Approximate values: calculated results with some random noise added.

The approximate DFT (r2SCAN) result for the segregation energy (from the interior of Si) of interfacial Na_i in Si₀.₇₅Ge₀.₂₅/Si(110) (0.6×10¹⁴ per cm²) (remark: the alloy is an ordered stand-in) is -0.13 eV.
The lowest energy found relative to the nearest pair (charge -3, 4.54 Å apart) obtained with approximate DFT (r2SCAN) for Al on Hf's site next to Sr on Hf's site in monoclinic HfO2 (P21/c) is about 0.38 eV.
Note on the B-on-Si defect in atomic layer 3 (site 2, next to 4 Si atoms) of the Si/amorphous Ti₀.₅₀Si₀.₅₀ junction, sample 26: segregation energy from the bulk with approximate r²SCAN (VASP, relaxed) is about -0.81 eV.
The approximate hybrid DFT (HSE06) value of the binding energy (positive if they attract) (Cl_Te(+1) + v_Cd(0) → Cl_Te–v_Cd(+1)) for Cl on Te's site next to a vacancy of Cd in zinc-blende CdTe (F-43m) is about 0.60 eV.
With approximate DFT (r2SCAN), the top of the highest hop in which the guest moves for vacancy-assisted diffusion of substitutional calcium on indium sites in bixbyite In₂O₃ (4- charge state) (remark: The guest and the vacancy have formal charges of one sign, so they may repel, and be kept together only by the definition) is 1.79 eV.
Within approximate DFT (r2SCAN), the unrelaxed work of separation for crystalline HfVN2 on amorphous HfO2 with 2 O/nm² between them (remark: a learned potential made the glass) comes to about 3.4 J/m².
With the approximate DFT (r2SCAN) functional, the segregation energy (from the interior of Si) for the Si₀.₅Ge₀.₅/Si(110) heterojunction with B on an interfacial Ge or Si site (1.19×10¹⁴ per cm²) (remark: the alloy is an ordered stand-in) works out to about -0.2 eV.
If approximate hybrid DFT (HSE06) is used for a pair made of an yttrium substitutional on aluminum and a carbon substitutional on oxygen (YAl–CO) in α-Al₂O₃ (remark: C_O–Y_Al(-2) has rearranged away from the named sites), the resulting transition level above valence band (-1/-2) is about 4.46 eV.
